Values estimated by a neural network for materials that may not exist (not calculations):

We ran ML-r²SCAN+rVV10 on Zn4PoSe3 [R3m] and found that its average lattice thermal conductivity κL at 300 K without isotope scattering (Boltzmann transport equation, r2SCAN) is 9.1 W/(m·K). We ran ML-r²SCAN on Li4H2Te3 [P-3m1] (300 K) and found that its lattice thermal conductivity κ_pure of isotopically pure material is 1.32 W/(m·K). We ran ML-r²SCAN on Sr3CaPt4O12 [F-43m] (temperature: 300) and found that its average lattice thermal conductivity κL at 300 K without isotope scattering (Boltzmann transport equation, r2SCAN) is 7.9 W/(m·K). We ran ML-r²SCAN on ZnSnN2 [P-4m2] (temperature: 300) and found that its average lattice thermal conductivity κL at 300 K without isotope scattering (Boltzmann transport equation, r2SCAN) is 76 W/(m·K). When K2NaAlAs2 [Ibam] (300 K) is calculated with ML-r²SCAN+rVV10, the lattice thermal conductivity κ_pure of isotopically pure material is 2.56 W/(m·K). We ran ML-r²SCAN on LiTaPtSi [Cm] (temperature: 300) and found that its average lattice thermal conductivity κL at 300 K without isotope scattering (Boltzmann transport equation, r2SCAN) is 15.3 W/(m·K). When BiScIrO6 [Pna21] (at 300 K) is calculated with ML-r²SCAN, the lattice thermal conductivity κ_pure of isotopically pure material is 3.19 W/(m·K). We ran ML-r²SCAN+rVV10 on K2NiSe2 [Ibam] (300 K) and found that its lattice thermal conductivity κ_pure of isotopically pure material is 1.85 W/(m·K). We ran ML-r²SCAN on MgZn2O3 [Imm2] (at 300 K) and found that its lattice thermal conductivity κ_pure of isotopically pure material is 37 W/(m·K). When Zn4Fe10CoO20 [Fmmm] (temperature: 300) is calculated with ML-r²SCAN, the average lattice thermal conductivity κL at 300 K without isotope scattering (Boltzmann transport equation, r2SCAN) is 16.6 W/(m·K). We ran ML-r²SCAN+rVV10 on BiAgO2 [P2_1/m] (300 K) and found that its lattice thermal conductivity κ_pure of isotopically pure material is 4.4 W/(m·K). When KBiTi2O6 [Pma2] (300 K) is calculated with ML-r²SCAN, the lattice thermal conductivity κ_pure of isotopically pure material is 2.37 W/(m·K). When Pb2Sb3O9Br [C2/c] (300 K) is calculated with ML-r²SCAN+rVV10, the lattice thermal conductivity κ_pure of isotopically pure material is 1.70 W/(m·K). When Cu2CdGeS4 [Pc] (300 K) is calculated with ML-r²SCAN, the lattice thermal conductivity κ_pure of isotopically pure material is 3.8 W/(m·K). We ran ML-r²SCAN on Mg2GaO2(BO3) [Pbam] (temperature: 300) and found that its average lattice thermal conductivity κL at 300 K without isotope scattering (Boltzmann transport equation, r2SCAN) is 11.8 W/(m·K). When Zn6GaGe2BiO16 [Pma2] (300 K) is calculated with ML-r²SCAN, the lattice thermal conductivity κ_pure of isotopically pure material is 2.08 W/(m·K).